ML-r2SCAN gives Ni7Si in I4/mmm a resistivity ρ at 300 K of 9.8 μΩ·cm.
ML-r2SCAN+rVV10 predicts that C22H24O4S2 in P-1 has an effective mass of holes of 7.9 m_e.
ML-r2SCAN predicts that SSiY2 in P6_3/mmc has a bulk elastic modulus of 77 GPa.
ML-r2SCAN predicts that CaPdSb in Pnma has a bulk elastic modulus of 77 GPa.
ML-r2SCAN gives F6GeLi2 in P4_2/mnm a clamped-ion dielectric permittivity ε(∞) of 2.06.
ML-HSE06 gives Rb2HfSi3O9 in P63/m a low-frequency dielectric constant of 7.7.
ML-r2SCAN+rVV10 gives BaHgMg13Os in P-31m an E_form of -0.03 eV atom⁻¹.
ML-r2SCAN gives GaMg6Pt2 in Immm an unscreened plasma frequency of 4.14 eV.
ML-r2SCAN+rVV10 predicts that amorphous Ta0.97Y0.03O2.47 (remark: a learned potential made the glass) has a Young modulus of 92 GPa.
ML-r2SCAN with hybrid band edges gives an amorphous Si0.9La0.1O1.67N0.19 gate dielectric on 1L MoTe2 (remark: a learned potential made the glass; this method failed a lab check) an electron barrier height of 2.25 eV.
ML-r2SCAN+rVV10 gives a neutral Se vacancy in Ta10TeSe3 in P4mm (Se-rich) a formation enthalpy of 2.89 eV.
ML-r2SCAN predicts that the amorphous SiO2/HfO2 interface modified by an oxide layer of 75 at.% Gd and 25 at.% Sr on a cation basis (remark: a learned potential made the glass; this method failed a lab check; the HfO2 is largely crystalline) has a Vth change of -0.671 V.
ML-r2SCAN predicts that CdClSbSe2 in Pnma has a CBM effective mass of 0.37 m_e.
ML-r2SCAN gives the (10-10) surface of Er3Ni7B2 in P63/mmc a WF of 3.64 eV.
ML-r2SCAN gives V_Ca (q = 0) in BCa3N3 in P4/mmm (Ca-rich) a formation enthalpy of 3.34 eV.
ML-HSE06 gives LiLa2TaO6 in P21/c a low-frequency dielectric constant of 32.5.
an ML model of a dielectric-dependent hybrid+SOC predicts that the Ba0.5Sr0.5Sn0.25Ge0.75O3/KNbO3 heterojunction, (001) orientation, at the in-plane lattice constant of LSAT (remark: this method failed a lab check) has a band offset CBM(KNbO3) − CBM(Ba0.5Sr0.5Sn0.25Ge0.75O3) of 0.54 eV.
ML-r2SCAN predicts that a (0001)-oriented surface of As2Au3Ca6Tl5 in R3m has a WF of 3.48 eV.
an ML model of a learned potential gives amorphous Si84La16 oxide a volumetric mass density of 2.84 g/cm3.
ML-r2SCAN+rVV10 gives the (100) surface of Bi8OsO8Br12 in C2/m an ionization potential (IP) of 5.91 eV.
ML-r2SCAN gives Au6BaO4 in Pmn2_1 a high-frequency dielectric constant ε∞ (r2SCAN) of 7.21.
ML-r2SCAN predicts that the Ta3Sn/AlSb(001) metal-semiconductor junction has an interface energy E_int of 1.01 J m-2.
ML-r2SCAN gives Ag8Al10Ba5Ga10 in Pm an elastic shear modulus of 33.5 GPa.
ML-HSE06 gives a (11-20)-oriented surface of AlAs in P6_3mc (from the bulk band edges) an ionization potential (IP) of 5.72 eV.